Values estimated by a neural network for known or invented materials (not simulated directly)

We ran ML-r²SCAN+rVV10 on a film of I41md niobium phosphide (001) on P21/c lanthanum disilicate (011) and found that its interface dipole is 3.45 eV.
We ran ML-r²SCAN+rVV10 on a film of Fm-3m copper(100) on R-3m gallium germanium telluride (0001) and found that its interface dipole is 0.51 eV.
When Fm-3m ZrN(100) on Fm-3m RbH(100) is calculated with ML-r²SCAN+rVV10, the interface dipole is 1.99 eV.
We ran ML-r²SCAN+rVV10 on a film of I4/mmm zirconium dihydride (112) on P-4m2 AlInP2(100) [zincblende (110)] and found that its interface dipole is -1.55 eV.
We ran ML-r²SCAN+rVV10 on Fm-3m ThSe(100) on R-3m RbTmO2(0001) and found that its interface dipole is 1.25 eV.
We ran ML-r²SCAN+rVV10 on a film of Cmc21 Rb2Se3(110) on Fd-3m germanium(110) and found that its interface dipole is -1.39 eV.
We ran ML-r²SCAN+rVV10 on a film of R-3c lanthanum aluminate (01-12) on I41/a calcium tungstate (101), coincidence cell 3 and found that its interface dipole is -0.15 eV.
We ran ML-r²SCAN+rVV10 on a film of Fd-3m carbon(110) on F-43m cadmium selenide (110) and found that its interface dipole is 0.94 eV.